A fitted model's guesses (not first-principles results)

compound & space group & functional & predicted band gap [eV] \\
\hline
NbRuMgO$_6$ & P4$_2$nm, No. 102 & ML-r²SCAN & 0.8 \\
Sn$_2$Mn$_6$LaGe$_4$ & P6/mmm, No. 191 & ML-r²SCAN & 0.0 \\